Output of a DFT surrogate (not simulated directly).

NaLiY2S4 (Imma, #74), Na and Y on each other's sites, charge: 0 by ML-r2SCAN+rVV10 => ΔE for site exchange of a nearby atom pair 0.52 eV
Zr3Cu4 (I4/mmm, #139), Cu and Zr on each other's sites, charge: 0 by ML-DFT (r2SCAN) => ΔE for site exchange of a nearby atom pair 2.03 eV